Machine-learning estimates, not calculations

Within ML-HSE06, a Ga vacancy beside substitutional Si on the Ga sublattice in wurtzite GaN [P63mc] is found to have a complex binding energy, Si_Ga(+1) + v_Ga(-2) → Si_Ga–v_Ga(-1) of 1.23 eV.